Machine-learning estimates, not calculations

With ML-r2SCAN+rVV10, we obtain for Cmcm LaRh(111) on top of Fm-3m Ag(111) a work of separation (WoS) of 1.86 J/m2. With ML-r2SCAN+rVV10, we obtain for Im-3m Fe(110) on top of P6_3mc InN(11-20) (remark: this method failed a lab check: work of separation) a work of separation (WoS) of 3.17 J/m2. Calculations on P63/mmc WSe2(0001) on C2/c GdNbO4(110) with ML-r2SCAN+rVV10 yield a work of separation (WoS) of 0.29 J/m2. Calculations on P63/mmc Mg(0001) on I-42m Cu2HgSiTe4(001) with ML-r2SCAN+rVV10 (remark: this method failed a lab check: work of separation) yield a work of separation (WoS) of 0.69 J/m2. Calculations on R32 Ni3Se2(10-11) on top of C2/m NbSb2(20-1) with ML-r2SCAN+rVV10 yield a work of separation (WoS) of 0.91 J/m2. With ML-r2SCAN+rVV10, we obtain for I4/mcm Ir3Si(001) on top of R-3 MgTiO3(01-12) (remark: this method failed a lab check: work of separation) a work of separation (WoS) of 1.98 J/m2. With ML-r2SCAN+rVV10, we obtain for Im-3m W(100) on top of Fm-3m RbI(100) (remark: this method failed a lab check: work of separation) a work of separation (WoS) of 0.75 J/m2. Calculations on Pb(001) on TiSi(210) (FeB structure) with ML-r2SCAN+rVV10 (remark: this method has passed no lab check, and failed one on pairs that react) yield an interfacial cleavage energy of 1.13 J/m2. Calculations on P-6m2 MoP(0001) on C2/m TaSb2(20-1) with ML-r2SCAN+rVV10 yield a work of separation (WoS) of 3.46 J/m2. With ML-r2SCAN+rVV10, we obtain for P6_3/mmc Zr(0001) on top of I4_1md NbP(001) a work of separation (WoS) of 4.3 J/m2. With ML-r2SCAN+rVV10, we obtain for Fm-3m NaI(100) on top of P2_12_12_1 BaSiO3(001) a work of separation (WoS) of 0.49 J/m2. Calculations on Im-3m W(110) on top of I4/m CsAgO(110) with ML-r2SCAN+rVV10 (remark: this method failed a lab check: work of separation) yield a work of separation (WoS) of 0.72 J/m2. Calculations on Fm-3m TiC(100) on top of P4/nmm BiOI(001) with ML-r2SCAN+rVV10 (remark: this method failed a lab check: work of separation) yield a work of separation (WoS) of 0.29 J/m2. Calculations on P4_2/mnm V8N(100) on top of I4/mmm ZrH2(101) with ML-r2SCAN+rVV10 yield a work of separation (WoS) of 3.58 J/m2. Calculations on Cmcm NiB(111) on top of P-43m Cu3TaSe4(110) with ML-r2SCAN+rVV10 (remark: this method failed a lab check: work of separation) yield a work of separation (WoS) of 0.8 J/m2. Calculations on F-43m AlSb(111)B on P-3m1 CaCd2P2(0001) with ML-r2SCAN+rVV10 yield a work of separation (WoS) of 1.15 J/m2. With ML-r2SCAN+rVV10, we obtain for an Al3Sc(111) coating on B-terminated aluminium diboride-type TiB2(0001) (remark: this method has passed no lab check, and failed one on pairs that react) an interfacial cleavage energy of 3.86 J/m2. With ML-r2SCAN+rVV10, we obtain for a Zn(0001) coating on monoclinic tungsten trioxide-type WO3(001) (remark: this method failed a lab check: a work of adhesion's change between two substrates) an interfacial cleavage energy of 0.59 J/m2. With ML-r2SCAN+rVV10, we obtain for Fd-3m LiZn(110) on top of P-31m Ta2N(10-10) a work of separation (WoS) of 2.8 J/m2. With ML-r2SCAN+rVV10, we obtain for I4/mcm Ta2Si(101) on top of Cmcm CaTi2O4(001) a work of separation (WoS) of 2.47 J/m2. With ML-r2SCAN+rVV10, we obtain for Imm2 Cu2GeTe3(010) on Ccce AuSn4(001) a work of separation (WoS) of 0.6 J/m2. Calculations on P63/mcm Hf5Ge3(10-11) on Fm-3m Cu(111) with ML-r2SCAN+rVV10 yield a work of separation (WoS) of 2.98 J/m2. With ML-r2SCAN+rVV10, we obtain for Pa-3 CuS2(110) on top of Pnma LaLuO3(001) (remark: this method failed a lab check: work of separation) a work of separation (WoS) of 1.47 J/m2. With ML-r2SCAN+rVV10, we obtain for Pm-3m ThRh3(111) on P63/mcm Ta5N6(0001) a work of separation (WoS) of 3.18 J/m2. With ML-r2SCAN+rVV10, we obtain for Fd-3m LuIr2(111) on top of Fd-3m C(110) (remark: this method failed a lab check: work of separation) a work of separation (WoS) of 4.16 J/m2. Calculations on I4/mmm ZrAl3(001) on P4/mmm TaRu(101) with ML-r2SCAN+rVV10 yield a work of separation (WoS) of 3.83 J/m2. Calculations on P6_3/mmc Co(10-11) on top of P6_3mc MoN(10-11) with ML-r2SCAN+rVV10 yield a work of separation (WoS) of 3.52 J/m2. With ML-r2SCAN+rVV10, we obtain for a Ga(010) coating on berlinite-type AlPO4(10−12) (remark: this method failed a lab check: a work of adhesion's change between two substrates) an interfacial cleavage energy of 0.45 J/m2. Calculations on Ga(010) on CdF2(110) (fluorite structure) with ML-r2SCAN+rVV10 (remark: this method failed a lab check: a work of adhesion's change between two substrates) yield an interfacial cleavage energy of 1.12 J/m2. With ML-r2SCAN+rVV10, we obtain for P-43m Cu3TaTe4(100) on F-43m InP(100) a work of separation (WoS) of 0.98 J/m2. With ML-r2SCAN+rVV10, we obtain for a Hf(0001) coating on C-terminated antiperovskite-type Ti3AlC(111) (remark: this method has passed no lab check, and failed one on pairs that react) an interfacial cleavage energy of 4.7 J/m2. Calculations on Fd-3m PrMg2(110) on top of Pm-3m TiRu(110) with ML-r2SCAN+rVV10 yield a work of separation (WoS) of 2.97 J/m2.